# Learned estimates of DFT results for real and hypothetical materials (not calculations)

In5CuS8 (P-42m) by ML-r2SCAN → phonon cutoff frequency 353 cm^-1